Rough figures, taken from calculations and perturbed at random.

According to approximate r²SCAN, the free energy of segregation to grain boundaries for Zr in Cu at 500 K equals -0.90 eV.
Using approximate HSE06, we find that the transition level below conduction band (+1/0) for an Al–C defect pair (Al_Si–C_Si) in alpha-quartz SiO2 (P3221) is about 7.2 eV.
Approximate r²SCAN unrelaxed work of separation for Ir on amorphous Al2O3 (remark: a learned potential made the glass): about 1.4 J/m².
The short answer is that the approximate r²SCAN with HSE06 band edges hole barrier for a NiSi2 contact to Si(110), with Er segregation (remark: this method failed its lab check; 4f levels left out) is 0.7 eV.
Here the valence offset (film less substrate) for a CsCl(110)/hexagonal MoS2(0001) junction is given by approximate r²SCAN+rVV10 with HSE06 band edges as -1.42 eV.
For reference, the approximate r²SCAN (Ansatz, unrelaxed) shift of the electron barrier for the a-Ti0.50Si0.50/Si contact with Si-site P in the film (wide sample #1, site #12, neighbors 7 × Ti, 1 × Si) is 0.05 eV.
Turning to a Σ9(114) grain boundary in Mo with O in hole 3 and O for its roomy atom and O for its tight atom, the approximate r²SCAN segregation energy per defect amounts to -2.0 eV.
Modelling Ge on (001)-oriented Si0.25Ge0.75 with C occupying Ge or Si lattice sites at the interface (1.59×10¹⁴ cm⁻²) (remark: the alloy is an ordered stand-in) with approximate HSE06, one finds that the segregation energy (from the interior of Si0.25Ge0.75) is about 0.01 eV.
For a system consisting of La migration by the vacancy mechanism in In2O3 (Ia-3, bixbyite, on In's site, paired with a vacancy of In, charge -3), the approximate HSE06 migration barrier (in all three dimensions) is 2.60 eV.
If you need the binding energy (positive if they attract) (Fermi level at mid-gap) for a N–Si defect pair (N_O–Si_Hf) in monoclinic ordered Hf0.5Zr0.5O2 (Pc, ordered alloy structure), approximate HSE06 gives about 0.60 eV.
The segregation energy (from the interior of Si) that approximate r²SCAN assigns to boron occupying Ge or Si lattice sites at the interface of Si0.5Ge0.5 on (111)-oriented silicon (0.65×10¹⁴ cm⁻²) (remark: the alloy is an ordered stand-in) is about -0.26 eV.
